Estimates, from a fitted model

# ML-estimated Debye characteristic temperature [K]
P₂Te₃ [R3̄m] is 186
LaNi4As12 is 351
KCS₂ is 202
YCuGe is 351
Mn₂Si is 554
CrSI is 219
Hf₀.₈₄Ta₀.₁₆ is 199
Zr₂Ni₀.₇₅Fe₀.₂₅ is 225
Na2Mn3Si3 is 381
EuN₀.₉Al₀.₁Ge is 298
VGeTe₃ is 193
Ti₀.₇₅₄Zr₀.₁₆₄₄Ta₀.₁₀₉₆Nb₀.₉₇₂ is 236
PTlS₂ [P3m1] is 156
Tb0.3Nb0.7Mn1.05S0.96 is 354
BaRu2C2 is 300
MgSnP₂ [I4̄2d] is 345
Pd₂.₄₄Mn₀.₅₆Ga is 275
Ti3Rh2Ga3 is 395
KCsO is 161
Ti4Re2Be8 is 571
Sr₂Fe(BO₃)₂ is 451
DyCd0.75Al0.25Ge is 286
NdB₂N is 536
V₅Co₆Te₁₀ is 207